Machine-learning estimates, not calculations

Formula & Symmetry & System & Method & Remark & Result \\
\hline
m-HfO2 & - & 1NN complex of W on the Hf sublattice with Fe on the Hf sublattice & ML-estimated HSE06 & - & binding energy (positive if they attract) (Fe_Hf(-2) + W_Hf(+1) → Fe_Hf–W_Hf(-1)) 0.64 eV \\
4H-SiC & - & Al substituting for Si as a nearest neighbour of Pt occupying one C site & surrogate HSE06 & shallow levels aren't counted & location of ε(-1/-2) above the valence band edge 2.85 eV \\
wurtzite BeO & - & interstitial Sb, q = -1 & ML-estimated r2SCAN & - & activation energy for migration 1.59 eV \\
monoclinic ZrO2 & - & substitutional N on the O site paired with In on the Zr sublattice at nearest-neighbour distance & surrogate HSE06 & shallow levels aren't counted & +1/-2 thermodynamic level (from VBM) 2.14 eV \\
β-Ga2O3 & C2/m & 1NN complex of Mo on the Ga sublattice with substitutional Li on the Ga site & ML-predicted HSE06 & - & fixed-charge binding energy (q = -1) 1.05 eV \\
β-Si3N4 & P63/m & La substituting for Si and an empty Si lattice site on neighbouring sites & ML-estimated HSE06 & - & binding energy of the -3 complex 1.02 eV \\
cubic GaAs & - & substitutional Re on the Ga site and substitutional Cd on the Ga site side by side & surrogate HSE06 & - & binding energy, neutral complex from neutral partners 1.01 eV \\
GaP & - & interstitial Mo atom, q = +2, zinc-blende & ML-estimated r2SCAN & - & migration energy 1.33 eV \\